Estimated by a model fitted to DFT

surrogate r2SCAN+rVV10 predicts that Ti₂GaN(0001) (P6₃/mmc)/GaN(101̄0) (P6₃mc) (remark: this method failed a lab check: work of separation) has a work of separation of 3.4 J m-2. surrogate r2SCAN+rVV10 predicts that NdRhO₃(011) (Pnma)/YPO₄(110) (I4₁/amd) has a work of separation of 1.47 J m-2.